Formula, Symmetry, System, Method, Remark, Result
Sr2BeN2, I4/mmm, -, ML-r2SCAN meta-GGA, -, mean electron effective mass 0.39 m_e
Cs2Ta2W9S22, Amm2, V_S defect, ML-HSE06 hybrid DFT, further charges may be stable, transition level above valence band (0/-1) 1.62 eV
amorphous W21.4B3Ga2.7O72.9, -, -, ML-r2SCAN meta-GGA, a learned potential made the glass, static dielectric constant 9.6
SiZrO(111) surface, Pmn2_1, -, ML-r2SCAN meta-GGA, -, surface energy 1.17 J/m2
CaCdW2O8, I-4, -, ML-r2SCAN meta-GGA, -, mean electron effective mass 1.88 m_e
orthorhombic BaZnF4(110) covered by monoclinic As2Se3(010), -, -, ML-r²SCAN+rVV10 with HSE06 band edges, -, valence offset (film less substrate) 2.68 eV
amorphous N45Zr33Si22 oxide, -, -, ML-r²SCAN+rVV10, a learned potential made the glass, density 3.80 g/cm³
fcc Rh(111) grown on tetragonal BaTiO3(210), -, -, ML-r²SCAN+rVV10, this method failed a lab check, work of separation 1.52 J/m²
wurtz-stannite Cu2MgSiSe4, -, Sr_Mg defect, ML-DD-RSH-CAM, further charges may be stable, transition level above valence band (0/-1) 2.80 eV
amorphous Ti26.8La3.7Nb3O66.6, -, -, ML-r²SCAN+rVV10, a learned potential made the glass, Young's modulus 114 GPa
Rh2Si2Se, Pbcn, -, ML-rev-vdW-DF2, -, predicted band gap 0.00 eV
Gd4Te3Se4, C2/m, -, ML-HSE06 hybrid DFT, -, predicted band gap 2.03 eV
La8Ag9Rh4Cl3, I4/mmm, -, ML-r²SCAN+rVV10, -, bulk modulus 64 GPa
Y6In3O2, I4/mmm, -, ML-r²SCAN+rVV10, -, predicted band gap 0.00 eV
Cd3BeTe4, I-42m, Fe on Be's site, ML-HSE06 hybrid DFT, further charges may be stable, transition level above valence band (+1/0) 0.13 eV
CoGaF5, Immm, -, ML-r²SCAN+U, -, formation energy -2.66 eV/atom
PdTiO2, P-3m1, -, ML-r2SCAN meta-GGA, -, bulk modulus 187 GPa
a-Sc0.8Sn0.2O1.16N0.29/GaN stack, -, -, ML-r²SCAN with hybrid band edges, a learned potential made the glass; this method failed a lab check, electron barrier 0.60 eV
CdSe(0001)–V3B2 interface, -, -, ML-r2SCAN meta-GGA, -, interface energy 1.19 J/m²
IrAg4Ni, P4/mmm, -, ML-r2SCAN meta-GGA, -, plasma frequency 5.80 eV
cubic Si(110) covered by cubic KMgF3(100), -, -, ML-r²SCAN+rVV10 with HSE06 band edges, -, valence offset (film less substrate) -4.97 eV
MgBe2S3, Cc, Cu_Mg defect, ML-HSE06 hybrid DFT, further charges may be stable, transition level above valence band (+1/0) 0.06 eV
Ti3Mn2Ag, P4/mmm, -, ML-r2SCAN meta-GGA, -, plasma frequency 3.88 eV
Ca (calcium), Im-3m, dilute Si impurity, ML-r2SCAN meta-GGA, -, heat of solution from its element -0.38 eV